Crystal & Space group & Functional & Formation energy from the elements [eV per atom] \\
\hline
Bi4Sn3O12 & Pmmn & ML-DFT (r2SCAN) & -1.5 \\
trigonal BaPtIrO6 & P312 & ML-DFT (r2SCAN) & -1.3 \\
monoclinic K2PuI4 & P21/m & ML-r2SCAN+rVV10 & -1.6 \\
monoclinic Ba3CaGeN4 & Cm & ML-DFT (r2SCAN) & -0.7 \\